Within ML-r2SCAN+D3, amorphous Ge29Si7S34Se30 (remark: a learned potential made the glass) is found to have a formation energy per atom of -0.28 eV/atom.
Within ML-r2SCAN, La–Si–Mg–O–N glass (20.6 at.% La, 15 at.% Si, 4.9 at.% Mg, 47 at.% O and 12.5 at.% N) (remark: a learned potential made the glass) is found to have a formation energy per atom of -2.93 eV/atom.
Within ML-r2SCAN+D3, GaGeTeS glass (atomic ratio Ga:Ge:Te:S = 17:5:20:58) (remark: a learned potential made the glass) is found to have a formation energy per atom of -0.28 eV/atom.
Within ML-r2SCAN, amorphous Al52Ge48 oxynitride with 10% N (remark: a learned potential made the glass) is found to have a formation energy per atom of -2.43 eV/atom.
Within ML-r2SCAN+D3, GeSeS glass (atomic ratio Ge:Se:S = 18:44:38) (remark: a learned potential made the glass) is found to have a formation energy per atom of -0.09 eV/atom.
amorphous La55Sr45 oxynitride with 40% N was studied in ML-r2SCAN (remark: a learned potential made the glass), where its formation energy per atom equals -1.99 eV/atom.
amorphous Ge24Si9Se67 was studied in ML-r2SCAN+D3 (remark: a learned potential made the glass), where its formation energy per atom equals -0.23 eV/atom.
amorphous Ga30Si12Se58 was studied in ML-r2SCAN+D3 (remark: a learned potential made the glass), where its formation energy per atom equals -0.53 eV/atom.